Surrogate-model predictions

According to ML-estimated HSE06, arsenic substituting for nitrogen adjacent to boron substituting for silicon in sinoite (Si2N2O) has a binding energy (positive if they attract) (As_N(0) + B_Si(-1) → As_N–B_Si(-1)) of 0.64 eV.